Surrogate-model predictions

formula, functional, remark, interfacial work of separation [J/m^2]
Rh(111)–RuB2(110) interface, surrogate r²SCAN+rVV10, "this method has passed no lab check, and failed one on pairs that react", 4.53
Ba3As2O8(0001) (R-3m)/MoSe2(0001) (P6_3/mmc) junction, surrogate r²SCAN+rVV10, -, 0.3
Sb2Te(0001) (P-3m1)/AgAlTe2(110) (I-42d) junction, surrogate r²SCAN+rVV10, this method failed a lab check: work of separation, 0.21
La(0001) (P6_3/mmc)/ZrCl2(0001) (R3m) junction, surrogate r²SCAN+rVV10, this method failed a lab check: work of separation, 0.38
WP2(010) (Cmc2_1)/Nb2C(100) (Pnma) junction, surrogate r²SCAN+rVV10, -, 4.46
ZnS(110) (F-43m)/Ag2BaS2(0001) (P-3m1) junction, surrogate r²SCAN+rVV10, -, 0.58
Pm-3m SrZrO3(110) on I-42d AgInS2(110), surrogate r²SCAN+rVV10, -, 1.12
LiI(110) (Fm-3m)/CaMg2Sb2(0001) (P-3m1) junction, surrogate r²SCAN+rVV10, -, 0.39